ML-r2SCAN+rVV10 with HSE06 band edges gives monolayer WSi2N4 on Cu(110) (remark: this method failed a lab check) an electron Schottky barrier of 0.46 eV.
ML-r2SCAN gives LaHoCu$_{12}$Ge$_4$ (P$\bar{3}$m1) (remark: 4f levels left out) an estimated electronic band gap of 0.00 eV.
ML-r2SCAN with HSE06 band edges predicts that a film of W$_2$B on GaN(0001) (remark: this method failed a lab check) has an electron Schottky barrier of 0.70 eV.
ML-r2SCANh gives RbTaO3 (Cmcm) (remark: without LO-TO splitting) a highest-frequency Γ mode without LO–TO splitting of 940 1/cm.
ML-r2SCAN gives SiO$_2$/HfO$_2$ (amorphous, oxide dipole layer with Al/Ge = 75/25) (remark: a learned potential made the glass; this method failed a lab check; the HfO2 is largely crystalline) a threshold voltage shift of 0.176 V.
ML-r2SCAN gives Ca2Al2CoCu3Sn2 (P-4m2) an unscreened plasma frequency of 3.94 eV.
ML-r2SCAN gives dilute-limit Al incorporation in Au an E$_{sol}$ relative to the pure solute element of -0.82 eV.
ML-r2SCAN+U gives Ca2EuN2 (C2/m) a modulus of rigidity of 28.4 GPa.